Estimates, from a fitted model

For each compound: ML-estimated direct gap [eV]; ML-estimated θ_D [K]; ML-estimated ion-clamped dielectric constant
ZnSb2, 0.93, 233, 15.9
Ga2 S6 Sn2 Sr1, 2.74, 238, 6.7
As1 Bi3 I6 Te3, 0.98, 125, 11.2
SnS0.7Se0.3 [Pnma, no. 62], 1.16, 210, 14.4
Rb1 Sb1 Sn1, 0.42, 168, 10.3
As2 Mn1 Se4, 1.08, 179, 11.0
NaYbNb0.1W1.9O8, 3.07, 369, 3.93
Si0.046Ge0.945Sn0.0054Sb0.0036, 0.85, 355, 16.3
Na0.15Ag0.85Pd3O4 [Pm-3n, no. 223], 0.54, 306, 11.2
Be0.68Ca0.32TiO3, 4.01, 739, 5.2
Br6 Ir1 Rb2, 0.92, 115, 4.39
S4 V1 Zn2, 1.88, 280, 5.9
Ho1 O3 Zn1, 4.54, 409, 3.87
La6 Pt1 Se10, 1.44, 231, 8.8
Cu0.9Ag0.1In5S8, 1.63, 258, 6.8
Se7 Tl6, 0.95, 124, 11.0